It is well established that the ML-estimated elastic modulus E of Nd2 S7 Si2 is 63 GPa.

It is well established that the ML-estimated elastic modulus E of Ge2 Ti5 is 190 GPa.

It is well established that the ML-estimated elastic modulus E of Al1 Fe1 Ru2 is 260 GPa.

It is well established that the ML-estimated elastic modulus E of Br1 Hg3 O1 is 34 GPa.